Estimates for ideal, clean interfaces

With ML-estimated r2SCAN+rVV10, we obtain for InSb(100) [F-43m]/ZrSe<sub>2</sub>(0001) [P-3m1] an ideal work of separation of 0.32 J m⁻².
With ML-estimated r2SCAN+rVV10, we obtain for C2/m TiO(001) on Cmcm SrSn(001) an ideal work of separation of 1.35 J m⁻².